Estimates for ideal, clean interfaces

When a film of scheelite-type HfGeO4 (001) on cubic Tl2PtCl6 (111) is calculated with surrogate r2SCAN+rVV10, the work of separation is 0.29 J/m².
We ran surrogate r2SCAN+rVV10 on a film of tetragonal SnO (001) on orthorhombic Bi2SiO5 (100) and found that its work of separation is 0.51 J/m².
We ran surrogate r2SCAN+rVV10 on P4/mbm Hf3Si2(110) on Im-3m Li(110) and found that its work of separation is 2.18 J/m².
We ran surrogate r2SCAN+rVV10 on a film of trigonal MgCl2 (0001) on tetragonal BiOF (001) and found that its work of separation is 0.24 J/m².
When a film of hexagonal MoN (10-10) on hexagonal Pt2Si3 (10-10) is calculated with surrogate r2SCAN+rVV10, the work of separation is 2.38 J/m².
When Pnma MoGe2(001) on I-4 BPO4(100) is calculated with surrogate r2SCAN+rVV10 (remark: this method failed a lab check: work of separation), the work of separation is 0.54 J/m².
We ran surrogate r2SCAN+rVV10 on a film of hexagonal NbB2 (0001) on L12 HfIr3 (100) and found that its work of separation is 6.86 J/m².
When a film of bcc Nb (111) on cubic TiIr3 (111) is calculated with surrogate r2SCAN+rVV10, the work of separation is 4.63 J/m².
We ran surrogate r2SCAN+rVV10 on a film of rhombohedral PdCoO2 (01-15) on α-W (110) and found that its work of separation is 3.68 J/m².
When Fe (110) deposited on C (111) (diamond type) is calculated with surrogate r2SCAN+rVV10 (remark: this method failed its lab check), the work of separation is 2.45 J/m².
We ran surrogate r2SCAN+rVV10 on Pm-3n V3Sn(100) on P63/m Nb3Se4(11-20) and found that its work of separation is 1.83 J/m².
When P63/mmc Hf(10-10) on I4/mmm Sr4P2O(101) is calculated with surrogate r2SCAN+rVV10 (remark: this method failed a lab check: work of separation), the work of separation is 1.55 J/m².
We ran surrogate r2SCAN+rVV10 on Pnma LaBO3(100) on R-3c TeO3(0001) and found that its work of separation is 1.58 J/m².
When a film of rhombohedral As (0001) on monoclinic Pt3Si (11-1) is calculated with surrogate r2SCAN+rVV10, the work of separation is 1.48 J/m².
When a film of cubic BaNbO3 (110) on cubic CdS (100) is calculated with surrogate r2SCAN+rVV10 (remark: this method failed a lab check: work of separation), the work of separation is 1.61 J/m².
When a film of hexagonal MgB2 (0001) on cubic LaS (100) is calculated with surrogate r2SCAN+rVV10, the work of separation is 2.7 J/m².
We ran surrogate r2SCAN+rVV10 on Fd-3m Bi2Ir2O7(111) on P-3m1 PtSe2(0001) and found that its work of separation is 1.22 J/m².
We ran surrogate r2SCAN+rVV10 on a film of rhombohedral Al4C3 (0001) on scheelite-type SrZnF4 (001) and found that its work of separation is 0.84 J/m².
When Cr (110) deposited on Si3N4 (0001) (β-silicon nitride type) is calculated with surrogate r2SCAN+rVV10 (remark: this method failed its lab check), the work of separation is 3.29 J/m².
When a film of trigonal Sc2C (0001) on tetragonal Sn (100) is calculated with surrogate r2SCAN+rVV10, the work of separation is 2.89 J/m².
When a film of cubic Fe4N (111) on cubic MgSe (100) is calculated with surrogate r2SCAN+rVV10 (remark: this method failed a lab check: work of separation), the work of separation is 1.51 J/m².
When a film of hexagonal CrSb (0001) on cubic Cs2PtCl6 (111) is calculated with surrogate r2SCAN+rVV10 (remark: this method failed a lab check: work of separation), the work of separation is 1.09 J/m².
When a film of orthorhombic NiGe (101) on hexagonal Zr5Si3 (10-10) is calculated with surrogate r2SCAN+rVV10, the work of separation is 3.63 J/m².
We ran surrogate r2SCAN+rVV10 on a film of tetragonal TiAl (001) on L12 NbIr3 (110) and found that its work of separation is 6.4 J/m².
When a film of tetragonal Mo5Ge3 (110) on hexagonal Cr2AlC (0001) is calculated with surrogate r2SCAN+rVV10, the work of separation is 4.9 J/m².
We ran surrogate r2SCAN+rVV10 on a film of cubic Laves phase NdPt2 (111) on cubic Cu3Au (111) and found that its work of separation is 3.01 J/m².
When a film of cubic BeSe (110) on tetragonal CuBSe2 (101) is calculated with surrogate r2SCAN+rVV10, the work of separation is 0.45 J/m².
When TiAl (101) deposited on SiC (110) (zinc blende type) is calculated with surrogate r2SCAN+rVV10 (remark: this method failed its lab check), the work of separation is 3.46 J/m².
When a film of cubic PbS (110) on cubic Li2S (110) is calculated with surrogate r2SCAN+rVV10, the work of separation is 0.79 J/m².
We ran surrogate r2SCAN+rVV10 on a film of hexagonal Zr (10-10) on hexagonal LiPd (0001) and found that its work of separation is 3.92 J/m².
We ran surrogate r2SCAN+rVV10 on R32 Ni3Se2(10-11) on P63/mmc InGaO3(11-20) (remark: this method failed a lab check: work of separation) and found that its work of separation is 0.94 J/m².
When a film of rhombohedral ZnPtF6 (01-12) on rhombohedral NaNO3 (10-11) is calculated with surrogate r2SCAN+rVV10, the work of separation is 0.51 J/m².